Estimated by a model fitted to DFT

With ML-predicted HSE06, we obtain for a single Si atom replacing O adjacent to an interstitial F atom in rutile TiO2 an energy gain upon Si_O(+4) + F_i(-1) → Si_O–F_i(+3) of 0.96 eV.
Calculations on the first-neighbour pair formed by Fe occupying one Al site and one Mg atom in place of a host Al atom in wurtzite AlN with ML-HSE06 yield a binding energy of the complex formed via Fe_Al(-1) + Mg_Al(-1) → Fe_Al–Mg_Al(-2) of -0.5 eV.
Calculations on interstitial Cu paired with an extra Co atom between lattice sites at nearest-neighbour distance in zinc-blende InP (space group F-43m) with ML-HSE06 yield a binding energy, neutral complex from neutral partners of -0.12 eV.
With estimated HSE06, we obtain for a complex of a Fe atom occupying a Si site and interstitial O in alpha-quartz SiO2 a binding energy (positive if they attract) (Fe_Si(+1) + O_i(+1) → Fe_Si–O_i(+2)) of 0.57 eV.
Calculations on the 1NN complex of S substituting for O with H at an interstitial site in cubic Y2O3 with ML-predicted HSE06 yield a binding energy (positive if they attract) (Fermi level at the conduction band's bottom) of 0.1 eV.
Calculations on a single B atom replacing Si and N substituting for Si on neighbouring sites in 3C-SiC with ML-HSE06 yield an energy released by the reaction B_Si(0) + N_Si(+1) → B_Si–N_Si(+1) of 0.42 eV.
Calculations on C on the N sublattice in the first coordination shell of C substituting for N in beta-Si3N4 with ML-HSE06 yield an energy gain upon C_N(-1) + C_N(-1) → C_N–C_N(-2) of -0.66 eV.
Calculations on a complex of a Na_Al substitution and an extra, interstitial nickel atom in α-Al2O3 (space group R-3c) with ML-predicted HSE06 yield a complex binding energy, Na_Al(-2) + Ni_i(+1) → Na_Al–Ni_i(-1) of 1.35 eV.